Machine-learning estimates, not calculations

[ML-estimated HSE06] alpha-Al2O3 (R-3c), Cl atom occupying an O site next to interstitial N (remark: shallow levels aren't counted): 0/-2 level, VBM-referenced = 7.92 eV
[estimated HSE06] wurtzite GaN, La substituting for Ga with the Be-on-Ga substitution as its nearest neighbour (remark: shallow levels aren't counted): transition level above valence band (0/-1) = 0.91 eV
[ML-predicted HSE06] zincite (ZnO), C on the O sublattice next to In substituting for Zn (remark: shallow levels aren't counted): +3/+1 ionization level above the VBM = 0.3 eV
[ML-estimated HSE06] Si-I, Ag_Si-Pt_Si pair (remark: shallow levels aren't counted): transition level above valence band (0/-1) = 0.62 eV
[estimated HSE06] rutile SnO2, interstitial C and the V_O defect side by side (remark: shallow levels aren't counted): position of the +1/0 level above the VBM = 2.56 eV
[surrogate HSE06] monoclinic ZrO2 (P21/c), Ca_Zr substitutional defect paired with Te on the O sublattice at nearest-neighbour distance (remark: shallow levels aren't counted): transition level above valence band (+4/+2) = 1.18 eV
[ML-HSE06] rhombohedral LaAlO3, C_O-V_Al complex (remark: shallow levels aren't counted): transition level above valence band (+3/+1) = 2.35 eV
[surrogate HSE06] β-Si3N4, Na on Si's site next to interstitial O (remark: shallow levels aren't counted): transition level for -2/-3 relative to the VBM = 2.72 eV
[estimated HSE06] β-Ga2O3, nearest-neighbor pair of an oxygen interstitial and tungsten in place of one gallium atom (remark: shallow levels aren't counted): transition level above valence band (+1/0) = 2.96 eV
[surrogate HSE06] rutile (TiO2), nearest-neighbor pair of rhenium on the titanium site and magnesium at a titanium site (remark: shallow levels aren't counted): ε(-1/-2) above the valence band maximum = 2.99 eV
[ML-HSE06] monoclinic HfO2, vacancy on the oxygen site beside a Ni_Hf substitution (remark: shallow levels aren't counted): position of the -3/-4 level above the VBM = 5.47 eV
[ML-predicted HSE06] diamond-cubic Ge (Fd-3m), C on Ge's site next to Sb on Ge's site (remark: shallow levels aren't counted): thermodynamic 0/-1 level above the valence band = 0.67 eV